Sc-Ta-Pd compound Sc₃Ta₂Pd (P4/mmm)
functional: ML-r2SCAN meta-GGA
average acoustic velocity: 2.55 km s⁻¹

Cu-W-Cr compound CuW₆Cr (P4/mmm)
functional: ML-r2SCAN meta-GGA
average acoustic velocity: 3.09 km s⁻¹

Ti2Nb6Ge9Sb3Ir14 (Cmmm)
functional: ML-r2SCAN meta-GGA
average acoustic velocity: 2.84 km s⁻¹

Na₃GaMo₂O₆(AsO₄)₂ (P1̄)
functional: ML-r2SCAN meta-GGA
average acoustic velocity: 3.31 km s⁻¹

strontium lutetium sulfide SrLu₂S₄ (C2)
functional: ML-r2SCAN meta-GGA
average acoustic velocity: 2.82 km s⁻¹

V₃CS₂ (Immm)
functional: ML-r2SCAN meta-GGA
average acoustic velocity: 5.09 km s⁻¹

Hf2GeCu4Si4 (P-3m1)
functional: ML-r2SCAN meta-GGA
average acoustic velocity: 3.19 km s⁻¹

indium tantalum selenide InTaSe₄ (C2/m)
functional: ML-r²SCAN+rVV10
average acoustic velocity: 1.89 km s⁻¹

Ta-Ga-Co-Ir compound Ta₃Ga₃₀Co₉Ir₃₅ (P4/mmm)
functional: ML-r2SCAN meta-GGA
average acoustic velocity: 2.72 km s⁻¹

Ca-Sr-Ga compound Ca₃SrGa (Cm)
functional: ML-r2SCAN meta-GGA
average acoustic velocity: 2.45 km s⁻¹

Sn-Au-Zn compound Sn₄AuZn₅ (R3)
functional: ML-r2SCAN meta-GGA
average acoustic velocity: 1.62 km s⁻¹

chromium zirconium selenide CrZr₃Se₆ (R3̄)
functional: ML-r2SCAN meta-GGA
average acoustic velocity: 2.79 km s⁻¹

Ag8Ga2Al3 (C2/m)
functional: ML-r2SCAN meta-GGA
average acoustic velocity: 2.05 km s⁻¹

Ta₂CaNiIr₂Ga₂ (P4̄m2)
functional: ML-r2SCAN meta-GGA
average acoustic velocity: 2.23 km s⁻¹

ScSi₅Ni₃Pd (P6₃/mmc)
functional: ML-r2SCAN meta-GGA
average acoustic velocity: 3.95 km s⁻¹

Co-Ga compound Co₂Ga (C2/m)
functional: ML-r2SCAN meta-GGA
average acoustic velocity: 3.27 km s⁻¹

Hf-Mg-Pd compound Hf₃MgPd₄ (I4/mmm)
functional: ML-r2SCAN meta-GGA
average acoustic velocity: 1.95 km s⁻¹

Lu₂Ti₃GeO₈ (C2/m)
functional: ML-r²SCAN+U
average acoustic velocity: 3.19 km s⁻¹

Zn₅BRuAu₆ (Cm)
functional: ML-r2SCAN meta-GGA
average acoustic velocity: 1.74 km s⁻¹

Pd₈SiSb₂ (P1̄)
functional: ML-r2SCAN meta-GGA
average acoustic velocity: 1.99 km s⁻¹

K2LiC6N9 (P63/m)
functional: ML-r2SCAN meta-GGA
average acoustic velocity: 2.26 km s⁻¹

Ba₂Hf₂Cu₃Sn₂Pd₃ (Fmm2)
functional: ML-r2SCAN meta-GGA
average acoustic velocity: 2.03 km s⁻¹

Mg-Ir-Zn-In compound MgIr₂Zn₃In₂ (P3m1)
functional: ML-r2SCAN meta-GGA
average acoustic velocity: 1.98 km s⁻¹

francium thallium fluoride Fr₂Tl₃F₅ (C2/m)
functional: ML-r2SCAN meta-GGA
average acoustic velocity: 1.137 km s⁻¹

FeMo₂TeO₈ (P1̄)
functional: ML-r²SCAN+U
average acoustic velocity: 3.00 km s⁻¹

Ca₃Ta₁₂Ti₃C₆S₇ (R3)
functional: ML-r2SCAN meta-GGA
average acoustic velocity: 3.45 km s⁻¹

bismuth titanium oxide Bi₃TiO₇ (C222₁)
functional: ML-r²SCAN+rVV10
average acoustic velocity: 2.89 km s⁻¹

calcium copper silicide Ca₃Cu₂Si₃ (I2₁2₁2₁)
functional: ML-r2SCAN meta-GGA
average acoustic velocity: 3.70 km s⁻¹

Sr₁₂Cd₃P₂Ru₂S₁₆ (P2₁)
functional: ML-r²SCAN+rVV10
average acoustic velocity: 2.97 km s⁻¹

Eu-Pt-Sn compound EuPtSn (P6₃mc)
functional: ML-r2SCAN meta-GGA
average acoustic velocity: 1.84 km s⁻¹

Zr₆Ga₃H₂N (C2/m)
functional: ML-r2SCAN meta-GGA
average acoustic velocity: 3.65 km s⁻¹

strontium titanium oxide Sr₂Ti₂O₇ (Fd3̄m)
functional: ML-r2SCAN meta-GGA
average acoustic velocity: 4.49 km s⁻¹